| Compound | Space group | Case | Theory | Remark | Result |
|---|---|---|---|---|---|
| C6H18N4O4 | Cm | - | ML-r²SCAN+rVV10 | - | effective mass of electrons 4.3 m_e |
| Cd2RuCl6 | Pnnm | - | ML-r²SCAN+rVV10 | - | effective mass of electrons 0.69 m_e |
| ScPd on CdZnTe2(001) | - | - | ML-r²SCAN with HSE06 band edges | this method failed a lab check | n-type Schottky barrier height 0.46 eV |
| SrSc2TiTe3S3 | Pnma | - | ML-r²SCAN, without spin-orbit coupling, averaged at 300 K, over all directions | - | ⟨mh*⟩ 0.43 m_e |
| Rh(110)/ML PtTe2 | - | - | ML-r²SCAN+rVV10 with HSE06 band edges | this method failed a lab check | n-type Schottky barrier height 1.03 eV |
| FeNiB(103) slab | Fmmm | - | ML-r²SCAN | - | vacuum work function 4.90 eV |
| La(111) on GaN(11−20) (wurtzite structure) | - | - | ML-r²SCAN+rVV10 with HSE06 band edges | - | n-type Schottky barrier height 1.08 eV |
| monolayer PdS2 on Cu(111) | - | - | ML-r²SCAN+rVV10 | - | ideal work of separation (unrelaxed) 1.29 J/m2 |
| Cd0.0625Zn0.9375Se/GaSb0.125P0.875 heterojunction grown on ZnSe(110) | - | - | ML-HSE06 + spin-orbit coupling | this method failed a lab check | Ev(Zn0.9375Cd0.0625Se) - Ev(GaP0.875Sb0.125) -0.83 eV |
| Ca2ZrO4 | Pbam | Li atom occupying a Ca lattice site | ML-HSE | further charges may be stable | ε(-1/0) − Ev 0.64 eV |
| CaCuN | Cc | temp. 300 K | ML-r²SCAN | - | isotopically pure lattice thermal conductivity 7.3 W m-1 K-1 |
| Ca2Ag3Sc | Pmm2 | - | ML-r²SCAN | - | plasma frequency 3.93 eV |